Surrogate-model predictions

silicon, Al_Si-V_Si pair | surrogate HSE06 | Fermi-level-dependent binding energy at the conduction band's bottom 0.67 eV